Values estimated by a neural network for known or invented materials (not first-principles results).

| Crystal | Theory | Interface energy [J/m²] |
|---|---|---|
| interface between YTe and AlGaN2(0001) | ML-r2SCAN meta-GGA | 0.47 |
| Mo2B on InGaAs2(110) | ML-r2SCAN meta-GGA | 1.61 |
| Cr3Ge on AlSb(110) | ML-r2SCAN meta-GGA | 1.68 |
| interface between ZrRh3 and c-BN(001) | ML-r2SCAN meta-GGA | 3.67 |
| interface between MgAu and Cd2SeTe(001) | ML-r2SCAN meta-GGA | 0.14 |
| IrO2 on Si(001), with segregated Sr | ML-r2SCAN meta-GGA | -4.26 |
| HfSi on ZnO(10-10) | ML-r2SCAN meta-GGA | -1.07 |
| YGa on Cd2SeTe(001) | ML-r2SCAN meta-GGA | -1.17 |
| interface between MoPt2Si3 and diamond(001) | ML-r2SCAN meta-GGA | 3.73 |
| interface between Nb3Rh and InAlP2(110) | ML-r2SCAN meta-GGA | 0.38 |
| interface between PdSn and AlGaSb2(110) | ML-r2SCAN meta-GGA | 0.48 |
| TaIr3 on GaAs(001) | ML-r2SCAN meta-GGA | 1.35 |